# Predictions of a model fitted to DFT for known or invented materials (not simulated directly)

amorphous P0.5Zr0.5O1.37N0.59 on Si; ML-r2SCAN with hybrid band edges (remark: a learned potential made the glass; this method failed a lab check); electron barrier height 1.52 eV
Y2ZnRh4N (P4mm); ML-r²SCAN (remark: without LO-TO splitting); maximum zone-center phonon frequency (no LO-TO splitting) 504 1/cm